Neural-network predictions for possibly hypothetical materials (not first-principles results)

With an ML model of the study of adsorption in HSE06 (starting from r2SCAN's structures), we obtain for the (021) surface of Y3Ti3Cu in Cmcm an oxygen adsorption energy calculated with the HSE06 hybrid functional of -3.57 eV. Calculations on C₁₂H₁₂ClBrO₃ in P1̄ with ML-r2SCAN+rVV10 yield a predicted bandgap energy of 3.33 eV. With ML-r2SCAN, we obtain for a neutral oxygen-site vacancy in Ba₂CdTeO₆ in Fm3̄m (O-rich regime) an energy of formation of 3.25 eV. Calculations on the YGaO₃ (100) surface in C2/m with an ML model of the study of adsorption in HSE06 (starting from r2SCAN's structures) yield a fluorine adsorption energy calculated with the HSE06 hybrid functional of 2.30 eV. Calculations on amorphous La36Ti34Sr30 oxide with ML-r2SCAN (remark: a learned potential made the glass) yield a dielectric constant κ (static) of 19.1. With an ML model of the study of adsorption in HSE06 (starting from r2SCAN's structures), we obtain for the PdAuIn₂ (130) surface in Cmcm a HSE06 adsorption energy of HCOO of -1.14 eV. Calculations on the Rh₂P (100) [Fm3̄m]/CdTe (100) [F4̄3m] interface with ML-r2SCAN+rVV10 with HSE06 band edges (remark: this method failed a lab check) yield a Schottky barrier height for electrons of 0.46 eV. Calculations on amorphous Zr57Lu43 oxide with ML-r2SCAN with HSE06's shift (remark: a learned potential made the glass; this method failed a lab check) yield a predicted band gap energy by the Tauc method of 5.20 eV.